Machine-learning estimates, not calculations

AlAs (110) on top of YSF (10-10) by ML-r2SCAN+rVV10 → interfacial work of separation 0.89 J m⁻²
P41212 Ti5Si4(001) on Fm-3m NaF(100) by ML-r2SCAN+rVV10 (remark: this method failed a lab check: work of separation) → interfacial work of separation 0.82 J m⁻²
Pd (111) on top of Co-terminated FeSi-structured CoSi (111) by ML-r2SCAN+rVV10 (remark: this method has passed no lab check, and failed one on pairs that react) → interfacial work of separation 3.9 J m⁻²
YCuS<sub>2</sub> (001) on top of Sr<sub>2</sub>NI (0001) by ML-r2SCAN+rVV10 → interfacial work of separation 0.85 J m⁻²
CaZrO<sub>3</sub> (001) on top of Si (100) by ML-r2SCAN+rVV10 → interfacial work of separation 1.56 J m⁻²
BaS (100) on top of TaON (100) by ML-r2SCAN+rVV10 → interfacial work of separation 0.61 J m⁻²
I4/mmm In(101) on Cmcm YSi(001) by ML-r2SCAN+rVV10 → interfacial work of separation 1.45 J m⁻²
BaNbO<sub>3</sub> (111) on top of ZnGa<sub>2</sub>O<sub>4</sub> (111) by ML-r2SCAN+rVV10 (remark: this method failed a lab check: work of separation) → interfacial work of separation 3.17 J m⁻²
rhombohedral Ga<sub>2</sub>O<sub>3</sub> (0001) on top of SrGeTeO<sub>6</sub> (0001) by ML-r2SCAN+rVV10 → interfacial work of separation 0.95 J m⁻²
Fd-3m MgSc2S4(110) on Fm-3m KCl(110) by ML-r2SCAN+rVV10 → interfacial work of separation 0.58 J m⁻²
HfN (100) on top of TbAs (100) by ML-r2SCAN+rVV10 → interfacial work of separation 1.36 J m⁻²
Pm-3m TiTc(110) on P63/mmc Ru(0001) by ML-r2SCAN+rVV10 → interfacial work of separation 5.47 J m⁻²
Hf<sub>2</sub>Ge (101) on top of Zr<sub>2</sub>Si (101) by ML-r2SCAN+rVV10 → interfacial work of separation 3.82 J m⁻²
HoHg (110) on top of ZrGe<sub>2</sub> (021) by ML-r2SCAN+rVV10 → interfacial work of separation 2.09 J m⁻²
Bi<sub>2</sub>Se<sub>3</sub> (0001) on top of NiBr<sub>2</sub> (0001) by ML-r2SCAN+rVV10 → interfacial work of separation 0.2 J m⁻²
F-43m TbNiSb(110) on P42/mnm MgSb2O6(001) by ML-r2SCAN+rVV10 → interfacial work of separation 3.3 J m⁻²
CoGa (110) on top of NaScO<sub>2</sub> (0001) by ML-r2SCAN+rVV10 (remark: this method failed a lab check: work of separation) → interfacial work of separation 0.68 J m⁻²
V<sub>3</sub>Ge (111) on top of bcc W (110) by ML-r2SCAN+rVV10 → interfacial work of separation 5.03 J m⁻²
TiRu (110) on top of Cu<sub>6</sub>Sn<sub>5</sub> (001) by ML-r2SCAN+rVV10 → interfacial work of separation 3.01 J m⁻²
Fm-3m ScSe(100) on Ia-3 Ho2O3(100) by ML-r2SCAN+rVV10 (remark: this method failed a lab check: work of separation) → interfacial work of separation 0.98 J m⁻²
Pm-3m TiRu(100) on P63/mmc AuSn(10-10) by ML-r2SCAN+rVV10 → interfacial work of separation 3.06 J m⁻²
P63/mmc Ti(0001) on P6222 TaGe2(10-11) by ML-r2SCAN+rVV10 → interfacial work of separation 4.01 J m⁻²
Sc<sub>2</sub>C (10-10) on top of Sr<sub>3</sub>V<sub>2</sub>O<sub>8</sub> (0001) by ML-r2SCAN+rVV10 (remark: this method failed a lab check: work of separation) → interfacial work of separation 1.61 J m⁻²
P63/mmc NiSb(10-10) on P-6m2 WC(11-20) by ML-r2SCAN+rVV10 → interfacial work of separation 2.76 J m⁻²